Values estimated by a neural network for real and hypothetical materials

Compound, Symmetry, Case, Method, Ionization potential [eV]
orthorhombic CsTlF4, No. 40, (010) face, ML-r²SCAN, 7.56
triclinic LuLa3(IO2)4(IO3)16, No. 2, (10-2) face, ML-r²SCAN+rVV10, 6.65
monoclinic Si14F24, No. 12, (001) face, ML-r²SCAN+rVV10, 6.00
monoclinic LiBiCl4, No. 13, (010) face, ML-r²SCAN, 7.73